The (110) surface plane of HgAlTiO4(OH) [Pnma] was studied in ML-DFT (r2SCAN), where its surface energy γ equals 0.76 J m-2.
Within ML-DFT (r2SCAN), amorphous La0.41Si0.41Sc0.18OxNy (N/(N+O) = 0.31) (remark: a learned potential made the glass) is found to have an energy of formation per atom of -2.78 eV/atom.
Mg2CdTeS2 [Cmc2_1] was studied in ML-r²SCAN+rVV10, where its isotopically pure average lattice thermal conductivity at room temperature (r2SCAN, BTE) equals 5.2 W m-1 K-1.
amorphous Zr60B25Si9W6 was studied in ML-DFT (r2SCAN) (remark: a learned potential made the glass; the modulus is about 15% above a fully relaxed glass's), where its modulus of elasticity equals 125 GPa.
Within ML-r²SCAN on a learned potential's paths, migration of the Os vacancy in IrOs7 [P-6m2] (path: the easiest) is found to have a diffusion barrier of 2.84 eV.
Within ML-r²SCAN+rVV10 with HSE06 band edges, Ia-3 In2O3(110) on R-3m BaTiF6(10-10) is found to have a valence band offset (In2O3 relative to BaTiF6) of 3.34 eV.
the PtAl2/BeTe(001) metal-semiconductor junction was studied in ML-DFT (r2SCAN), where its interface energy E_int equals 1.01 J m-2.
Li3PO4(010) (lithiophosphate type) with a NiAl(110) overlayer was studied in ML-r²SCAN+rVV10 with HSE06 band edges, where its Schottky barrier Φn equals 4.18 eV.